Surrogate-model predictions

With estimated HSE06, we obtain for As substituting for Hf paired with substitutional La on the Hf site at nearest-neighbour distance in monoclinic HfO2 in P21/c a binding energy (positive if they attract) (Fermi level at the conduction band's bottom) of -0.19 eV.